| compound | symmetry | system | functional | remark | result |
|---|---|---|---|---|---|
| LiCe3S6 | Cmc21 | - | ML-r2SCAN+rVV10 | - | predicted bandgap energy 0.00 eV |
| ScAlGa2CuIrS8 | C2/c | - | ML-DFT-r2SCAN | without LO-TO splitting | highest-frequency Γ mode without LO–TO splitting 433 cm-1 |
| junction between ZnSe and InGaP (In content 93.75%) grown on GaAs(001) | - | - | ML-HSE06+SOC | this method failed a lab check | valence band discontinuity ΔE_v (positive if higher in ZnSe) -0.55 eV |
| Na₂TeCl₆ | Fm-3m, cubic | - | ML-r2SCAN+rVV10 | - | average electron effective mass 0.71 m_0 |
| Cr₂FePbF₈ | P-1, triclinic | - | ML-r2SCAN+U | without LO-TO splitting | highest-frequency Γ mode without LO–TO splitting 485 cm-1 |
| ScOF | P-6m2 | (11-21) surface | ML-DFT-r2SCAN | - | ionization potential 6.71 eV |
| Cu(110)/GaS monolayer junction | - | - | ML-r2SCAN+rVV10 | - | unrelaxed separation energy per unit area 0.75 J/m2 |
| GaMg₂CuTe₄ | I-42m, tetragonal | substitutional Co impurity at the Mg site (CoMg) | ML-DFT-HSE06 | further charges may be stable | trap level E_t − E_v (0/-1) 1.56 eV |
| amorphous SiO₂/HfO₂ interface modified by an oxide layer of 75 at.% Cs and 25 at.% Pb on a cation basis | - | - | ML-DFT-r2SCAN | a learned potential made the glass; this method failed a lab check; the HfO2 is largely crystalline | V_th shift -1.960 V |
| Ru₃Mo₁₀NiAl₄Ta₂(110) slab | P4/mmm, tetragonal | - | ML-DFT-r2SCAN | - | surface energy σ 2.70 J/m2 |
| glassy HfTaOx (Hf:Ta = 96:4) | - | - | ML-r2SCAN with HSE06's shift | a learned potential made the glass; this method failed a lab check | predicted E_g (Tauc) 5.29 eV |
| Bi₄Ni₃Er₃ | I-4m2, tetragonal | - | ML-DFT-r2SCAN | - | bulk modulus K 80 GPa |
| In5CoIr3Au6 | Immm | - | ML-DFT-r2SCAN | - | bare plasma frequency ω_pl 3.86 eV |
| Cu(001)–TiO₂(001) (anatase structure) interface | - | - | ML-r2SCAN+rVV10 with HSE06 band edges | - | electron injection barrier 0.16 eV |
| SnTh₂O₅ | P-3m1, trigonal | - | ML-r2SCAN+U | - | orientation-averaged linear expansion coefficient α(300 K) 10.5 10⁻⁶/K |
| AlAu₂Ge₂(10-10) slab | P-3m1, trigonal | - | ML-DFT-r2SCAN | - | electron work function 4.59 eV |
| glassy Al-Zr-La-O-N (cation ratio Al:Zr:La = 42:36:22, N/(N+O) = 0.38) | - | - | ML-r2SCAN+rVV10 | a learned potential made the glass | formation energy relative to the pure elements -2.70 eV per atom |
| amorphous Zr₀.₈Al₀.₂O₁.₉ gate dielectric on InGaP₂ | - | - | ML-r2SCAN with hybrid band edges | a learned potential made the glass; this method failed a lab check | electron barrier height 1.63 eV |
| Ca2NiIn8 | P4/mmm | - | ML-DFT-r2SCAN | - | bare plasma frequency ω_pl 5.21 eV |
| Cd2InMo3Se8 | R-3m | (10-14) surface | ML-DFT-r2SCAN | - | surface energy σ 0.61 J/m2 |
| PdSbSe bilayer | - | - | ML-r2SCAN+rVV10 | this method failed a lab check | work of separation W_sep 0.510 J/m2 |
| MnSb₂F₁₂ bilayer | - | - | ML-r2SCAN+rVV10 | this method failed a lab check | work of separation W_sep 0.279 J/m2 |
| Sb(0001)/SnO monolayer junction | - | - | ML-r2SCAN+rVV10 with HSE06 band edges | this method failed a lab check | electron injection barrier 1.86 eV |
| 6H-SiC(000-1)/Ni₄B₃ interface | - | - | ML-DFT-r2SCAN | - | interface energy E_int 1.68 J/m2 |
| amorphous Hf80Al20 oxynitride with 35% N | - | - | ML-r2SCAN+rVV10 | a learned potential made the glass | ρ 8.93 g/cm3 |
| Mg8Se7S | F-43m | - | ML-DFT-HSE06 | - | ε_∞ 4.16 |
| Sc2Sn2O7 | C2/m | neutral Sc vacancy, Sc-rich | ML-DFT-r2SCAN | - | formation energy E_f 14.44 eV |
| Bi₃Ba₂KO₉ | P-3m1, trigonal | - | ML-DFT-HSE06 | - | predicted bandgap energy 0.00 eV |
| Li₃NbO₄ (trilithium niobate) | C2/m, monoclinic | - | ML-DFT-HSE06 | - | predicted bandgap energy 5.13 eV |
| Au(111)–KMgF₃(110) (cubic perovskite structure) interface | - | - | ML-r2SCAN+rVV10 with HSE06 band edges | - | electron injection barrier 4.29 eV |
| Zn₂Th | Imma, orthorhombic | - | ML-DFT-r2SCAN | - | rigidity modulus 37.7 GPa |
| Ca₁₀Sr₅Ba₃S₁₈(100) slab | P2/m, monoclinic | from the bulk band edges | ML-r2SCAN+rVV10 | - | ionization potential 4.73 eV |